ML estimates (not simulated directly):

ML-r²SCAN run on BiCa2InO6 (P21/c), (001) slab finished: ionization potential = 5.22 eV
ML-r²SCAN run on Li2O2 (P63/mmc), (10-10) slab finished: ionization potential = 3.51 eV
ML-r²SCAN+rVV10 run on HgCd2SeS2 (P3m1), (11-21) surface finished: ionization potential = 5.83 eV
ML-r²SCAN+rVV10 run on Pt2S3Tl (P-3m1), (0001) slab finished: ionization potential = 5.00 eV
ML-r²SCAN run on BaLa2F8 (C2), (201) surface finished: ionization potential = 8.28 eV
ML-r²SCAN run on Ba4O10Ti3 (I4/mmm), (001) slab finished: ionization potential = 3.15 eV
ML-r²SCAN run on Li2HfF6 (P-3m1), (10-12) surface finished: ionization potential = 9.74 eV
ML-r²SCAN run on Ge3O16Pb4Si (I41/amd), (411) slab finished: ionization potential = 7.40 eV
ML-r²SCAN+U run on Ge3InMnO8 (P63mc), (11-20) slab finished: ionization potential = 6.09 eV
ML-r²SCAN run on AlKO2 (Pbca), (102) slab finished: ionization potential = 3.58 eV
ML-r²SCAN+rVV10 run on B3H8Na (Pmn21), (100) slab finished: ionization potential = 7.37 eV
ML-r²SCAN run on La2O12W3 (C2/c), (010) slab finished: ionization potential = 7.81 eV
ML-r²SCAN run on Al2CsCuS4 (Ima2), (010) slab finished: ionization potential = 3.63 eV
ML-r²SCAN run on LaNbO6Ti (P3), (11-20) slab finished: ionization potential = 7.08 eV
ML-r²SCAN run on GeSe3Sr (Pnma), (001) slab finished: ionization potential = 5.74 eV
ML-r²SCAN+U run on Li2ZnGeO4 (Pmn21), (010) surface finished: ionization potential = 6.44 eV
ML-r²SCAN+rVV10 run on CaPb2SnCl8 (P2/m), (111) surface finished: ionization potential = 6.58 eV
ML-r²SCAN+rVV10 run on Mg4ZnSe14S6 (C2), (100) surface finished: ionization potential = 5.49 eV
ML-r²SCAN+rVV10 run on AlCrSe3 (P21/m), (001) surface finished: ionization potential = 5.85 eV
ML-r²SCAN+rVV10 run on CsK3Sb2Zn (P63/mmc), (10-10) slab finished: ionization potential = 2.45 eV
ML-r²SCAN run on Mg3BeO4 (Pmn21), (010) surface finished: ionization potential = 5.68 eV
ML-r²SCAN run on Ag3ErS3 (R-3), (40-41) slab (remark: 4f levels left out) finished: ionization potential = 5.44 eV
ML-r²SCAN+rVV10 run on BClK4N2 (P21/c), (100) slab finished: ionization potential = 2.03 eV
ML-r²SCAN run on BaIn2O4 (P63/mmc), (11-22) slab finished: ionization potential = 4.79 eV